Formula	Symmetry	Method	Hole DOS effective mass [m_e]
tetragonal LiMg4As3O12	I-42d, no. 122	ML-r2SCAN	12.8
cubic MnZn3Te4	P-43m, no. 215	ML-r2SCAN+rVV10	2.00
CoCe3Sb2(PO4)6	R3	ML-r2SCAN+U	22.2
tetragonal BiCdSrH	P4/nmm, no. 129	ML-r2SCAN	1.06
Cs2SrLi2P2O6	I41/amd	ML-r2SCAN+rVV10	3.61
trigonal Mg9O2F14	P-3, no. 147	ML-r2SCAN	24.4
monoclinic C3H7N3O3Se	P21/c, no. 14	ML-r2SCAN+rVV10	8.0
hexagonal Cd6Te3SeCl4	P-6m2, no. 187	ML-r2SCAN+rVV10	2.40
cubic Cs3SO4F	P-43m, no. 215	ML-r2SCAN+rVV10	18.9
tetragonal GaLaBaO4	I4mm, no. 107	ML-r2SCAN+U	5.0
monoclinic VCoBa2O6	C2/m, no. 12	ML-r2SCAN+U	7.3
monoclinic CsGe2I5	C2/m, no. 12	ML-r2SCAN+rVV10	1.64